- CuPd(110)/lithium chloride (001) (rock salt structure): ML-r²SCAN+rVV10 (remark: this method failed a lab check) work of separation 0.55 J/m²
- rhombohedral ordered Ca₂Mg₀.₅Zn₂.₅Te₂SO₅ (R3m): ML-HSE06 electronic permittivity 4.82
- Sc4CdC2Tl (P-6m2): ML-r2SCAN plasma frequency 3.54 eV
- orthorhombic Mg₂VO₃ (Immm): ML-r²SCAN+U (remark: without LO-TO splitting) top optical phonon 558 cm-1
- rhombohedral Li₅NBr₂ (R-3m): ML-r2SCAN static permittivity 9.6
- triclinic Li₅TaMo₅Se₈ (P1), substitutional Br on the Se site, optimal growth conditions for forming the defect: ML-r²SCAN with HSE06 band edges (remark: further charges may be stable) formation energy with Fermi level in mid gap 1.19 eV
- monoclinic ErTaO₄ (P2/c): ML-r2SCAN bulk modulus 170 GPa
- scandium trialuminide (111)/lanthanum scandate (010) (orthorhombic perovskite structure): ML-r²SCAN+rVV10 with HSE06 band edges electron barrier 2.31 eV
- rhombohedral MgHf₂C(10-11) surface (R-3m): ML-r2SCAN work function 3.62 eV
- calcium monosilicide/germanium(111): ML-r²SCAN with HSE06 band edges (remark: this method failed a lab check) electron barrier 0.57 eV
- triclinic Hf₂Mg₂In₂P₄C₃N₆ (P1): ML-evGW0 estimated band gap 1.97 eV
- monoclinic ordered Sc₀.₂₅Ga₀.₇₅N (Cm), substitutional Ni on the Ga site, optimal growth conditions for forming the defect: ML-r²SCAN with HSE06 band edges (remark: further charges may be stable) formation energy with Fermi level in mid gap 2.96 eV